CuAl3As2S2 (space group P-4m2, #115), T/K = 300 / ML-r2SCAN meta-GGA / four phonon percent of heat carrying phonons scattering 13.1
ordered Hf4Mg0.5Zn0.5AuO2 (space group I4/mmm, #139) / ML-r2SCAN meta-GGA (remark: probably metallic, and in good metals electrons carry most of the heat) / minimum lattice thermal conductivity 0.823 W/(m K)